Predictions of a model fitted to DFT for real and hypothetical materials (not calculations).

formula & space group & case & functional & result \\
\hline
As2RhSCl5 & P2221 & (100) surface & an ML model of the study of adsorption in HSE06+D4 (starting from r²SCAN's structures) & HSE06+D4 adsorption energy of chlorine 0.49 eV \\
α-FeSi2 on Ge(001) & - & - & ML-r²SCAN & interfacial energy γ 1.68 J/m^2 \\